ML-r2SCAN+rVV10 gives a-Hf40H37C23 (1.580 g/cm3) (remark: a learned potential made the glass) an E_form of -0.64 eV atom⁻¹. ML-r2SCAN meta-GGA predicts that Zn3Ta in P63/mmc, no. 194 has a ħω_p of 4.05 eV. ML-r2SCAN+rVV10 gives Rb6Mg5Br2Cl14 in I4mm a hole effective mass of 2.71 m₀. ML-r2SCAN meta-GGA gives the (001) facet of PtIrMoTa in Pmmm, no. 47 an E_vac − EF of 4.82 eV.